Machine-learning estimates, not calculations

{"compound": "Fm-3m ThSe(100) on an I4/mmm Pt2Si(112) substrate", "method": "ML-estimated r²SCAN+rVV10", "work of separation [J/m²]": 2.52}